Properties predicted by machine learning for materials that may not exist.

Ag₂ScTaZn₄ (#123) | ML-r²SCAN | lowest plasmon 13.4 eV
CaS₇Se₅Sr₃ (#123) | ML-r2SCAN+SOC | conduction spin splitting coefficient α 0.0000 eV Å